Calculated results with some random noise added

compound; space group; case; method; remark; result
HfZrO4; Pc; Si on Hf's site next to a vacancy of Hf, an ordered alloy; approximate HSE06; "Si_Hf–v_Hf(+1) can rearrange into a lower defect; the host may rearrange around Si_Hf–v_Hf(+1); a lower state of Si_Hf–v_Hf(+1) may be missing; the host may rearrange around Si_Hf–v_Hf(0)"; ε(+1/0) − E_V 0.77 eV
monoclinic HfO2; -; Lu at a site normally held by Hf adjacent to Lu at a site normally held by Hf; approximate HSE06; "the host may rearrange around Lu_Hf–Lu_Hf(+1); a lower state of Lu_Hf–Lu_Hf(+1) may be missing"; binding energy of the complex formed via Lu_Hf(0) + Lu_Hf(+1) → Lu_Hf–Lu_Hf(+1) 1.54 eV
diamond cubic Si; -; one C atom in place of a host Si atom with the Au-on-Si substitution as its nearest neighbour; approximate HSE06; -; binding energy when E_F lies at mid-gap 0.45 eV
wurtzite GaN; -; Li at a site normally held by Ga as a nearest neighbour of the Mg_Ga substitutional defect; approximate HSE06; -; complex binding energy, Li_Ga(0) + Mg_Ga(-1) → Li_Ga–Mg_Ga(-1) 0.63 eV